Answer: the room-temperature ML-estimated band gap energy of In2FeO0.25S3.75 (Fd-3m, #227) is 1.58 electronvolts.

Answer: the room-temperature ML-estimated incompressibility of GeNi2 is 170 GPa.

Answer: the room-temperature ML-estimated band gap energy of KBa2BiS6 is 2.27 electronvolts.

Answer: the room-temperature ML-estimated volume per atom of H7N11 is 9.77 Å³.